Output of a DFT surrogate (not first-principles results).

[ML-r2SCAN] TlLa3S5 in C2/m, #12: phonon free energy at 600 K = -187 meV per atom
[ML-r2SCAN] Ti2InSe4 in Cmcm, #63: phonon free energy at 600 K = -190 meV per atom
[ML-r2SCAN+rVV10] Tm3ScS6 in R-3, #148: phonon free energy at 600 K = -137 meV per atom
[ML-r2SCAN] La9Ti3Al7Te7O51 in P21: phonon free energy at 600 K = -31 meV per atom
[ML-r2SCAN] BaIn2Si2O8 in P21/c: phonon free energy at 600 K = -43 meV per atom
[ML-r2SCAN+U] CaCu(CO3)2 in P-1, #2: phonon free energy at 600 K = 6 meV per atom
[ML-r2SCAN] Pa2In3Cu3Se3S3O3 in P-1, #2: phonon free energy at 600 K = -183 meV per atom
[ML-r2SCAN] AlBiSbS6 in P-31c: phonon free energy at 600 K = -134 meV per atom
[ML-r2SCAN] CdBeS2 in I-42d, #122: phonon free energy at 600 K = -94 meV per atom
[ML-r2SCAN+U] A-site-ordered perovskite GdCu3Fe4O12: phonon free energy at 600 K = -38 meV per atom
[ML-r2SCAN] LiCu2BiO4 in I-42m, #121: phonon free energy at 600 K = -73 meV per atom
[ML-r2SCAN] Ta3Nb2N3 in P63/mmc, #194: phonon free energy at 600 K = -67 meV per atom
[ML-r2SCAN+U] Ca2CoNbO6 in Fm-3m: phonon free energy at 600 K = -43 meV per atom
[ML-r2SCAN] BaCaAl4PtO10 in P1: phonon free energy at 600 K = -23 meV per atom
[ML-r2SCAN] LaMgCu in P-62m, #189: phonon free energy at 600 K = -203 meV per atom
[ML-r2SCAN+rVV10] Ag3ZnHf4Te8 in P-4: phonon free energy at 600 K = -230 meV per atom
[ML-r2SCAN+rVV10] ordered AgIn0.5Ga0.5S2 in C2/c, #15: phonon free energy at 600 K = -169 meV per atom
[ML-r2SCAN+rVV10] AlV2I3O5 in C2, #5: phonon free energy at 600 K = -94 meV per atom
[ML-r2SCAN] Rb2Ga2Si3O10 in Fdd2, #43: phonon free energy at 600 K = -42 meV per atom
[ML-r2SCAN] ordered Mg0.5Zn0.5PtSb in I-42d, #122: phonon free energy at 600 K = -186 meV per atom
[ML-r2SCAN] Zr5Mn7Se11 in P63/mmc, #194: phonon free energy at 600 K = -168 meV per atom
[ML-r2SCAN+rVV10] VGaBr4 in I-4, #82: phonon free energy at 600 K = -226 meV per atom
[ML-r2SCAN] Zn4Si3As3P7 in C2/c, #15: phonon free energy at 600 K = -101 meV per atom
[ML-r2SCAN] SrZrV2O8 in I-4m2, #119: phonon free energy at 600 K = -41 meV per atom